Output of a DFT surrogate for known or invented materials

formula; method; remark; threshold shift [V]
(Po,In)Ox-inserted amorphous SiO₂/HfO₂ (inserted cations: 75% Po, 25% In); ML-r2SCAN meta-GGA; "a learned potential made the glass; this method failed a lab check; the HfO2 is largely crystalline"; -0.718
amorphous SiO2/HfO2 with an oxide layer of 75% Sc and 25% Sr; ML-r2SCAN meta-GGA; "a learned potential made the glass; this method failed a lab check; the HfO2 is largely crystalline"; -0.453
a-SiO₂/a-HfO₂ heterostructure with a ternary oxide interlayer of 50 cation% Ba and 50 cation% Tm at a cation sheet density of 3.6×10¹⁴ cm⁻²; ML-r2SCAN meta-GGA; "a learned potential made the glass; this method failed a lab check; the HfO2 is largely crystalline"; -0.888
(Cs,Be)Ox-inserted amorphous SiO₂/HfO₂ (inserted cations: 75% Cs, 25% Be); ML-r2SCAN meta-GGA; "a learned potential made the glass; this method failed a lab check; the HfO2 is largely crystalline"; -1.914
(Ta,Sr)Ox-inserted amorphous SiO₂/HfO₂ (inserted cations: 50% Ta, 50% Sr); ML-r2SCAN meta-GGA; "a learned potential made the glass; this method failed a lab check; the HfO2 is largely crystalline"; -0.656
amorphous SiO2/HfO2 with an oxide layer of 75% Lu and 25% Te; ML-r2SCAN meta-GGA; "a learned potential made the glass; this method failed a lab check; the HfO2 is largely crystalline"; -0.321
(In,Gd)Ox-inserted amorphous SiO₂/HfO₂ (inserted cations: 75% In, 25% Gd); ML-r2SCAN meta-GGA; "a learned potential made the glass; this method failed a lab check; the HfO2 is largely crystalline"; -0.222
(Be,Ba)Ox-inserted amorphous SiO₂/HfO₂ (inserted cations: 75% Be, 25% Ba); ML-r2SCAN meta-GGA; "a learned potential made the glass; this method failed a lab check; the HfO2 is largely crystalline"; -0.417
(Cs,Ba)Ox-inserted amorphous SiO₂/HfO₂ (inserted cations: 75% Cs, 25% Ba); ML-r2SCAN meta-GGA; "a learned potential made the glass; this method failed a lab check; the HfO2 is largely crystalline"; -2.076
(Lu,Sr)Ox-inserted amorphous SiO₂/HfO₂ (inserted cations: 75% Lu, 25% Sr); ML-r2SCAN meta-GGA; "a learned potential made the glass; this method failed a lab check; the HfO2 is largely crystalline"; -0.497
(Ra,Pb)Ox-inserted amorphous SiO₂/HfO₂ (inserted cations: 75% Ra, 25% Pb); ML-r2SCAN meta-GGA; "a learned potential made the glass; this method failed a lab check; the HfO2 is largely crystalline"; -1.256
amorphous SiO2/HfO2 with an oxide layer of 50% Pr and 50% Sn; ML-r2SCAN meta-GGA; "a learned potential made the glass; this method failed a lab check; the HfO2 is largely crystalline"; -0.337